Machine-learning estimates, not calculations

Crystal; Theory; Remark; Separation work [J/m2]
Pm(0001) (P6_3/mmc)/PrMg2(111) (Fd-3m) junction; ML-predicted r2SCAN+rVV10; -; 2.05
SrMg(100) (Pm-3m)/LuIr2(100) (Fd-3m) junction; ML-predicted r2SCAN+rVV10; -; 3.01
SrPd2(111) (Fd-3m)/Zr3Al3C5(0001) (P6_3/mmc) junction; ML-predicted r2SCAN+rVV10; -; 2.43
Cmcm Pd3Te2(010) on P-4m2 Ga2AsP(100) [zincblende (110)]; ML-predicted r2SCAN+rVV10; this method failed a lab check: work of separation; 1.03
KErS2(10-14) (R-3m)/AlSb(110) (F-43m) junction; ML-predicted r2SCAN+rVV10; -; 0.58
Bi(01-12) (R-3m)/V(110) (Im-3m) junction; ML-predicted r2SCAN+rVV10; -; 2.66
CdP2(100) (Pna2_1)/AlN(11-20) (P6_3mc) junction; ML-predicted r2SCAN+rVV10; -; 1
Si3N4(10-10) (P31c)/LiBr(110) (Fm-3m) junction; ML-predicted r2SCAN+rVV10; -; 1.29